formula, theory, remark, E_c(In0.375Al0.625As) - E_c(In0.3125Ga0.6875As0.6875P0.3125) [eV]
In0.3125Ga0.6875As0.6875P0.3125–InAlAs (In fraction 0.375) heterointerface grown on GaAs(110), ML-HSE06 + spin-orbit coupling, this method failed a lab check, 0.19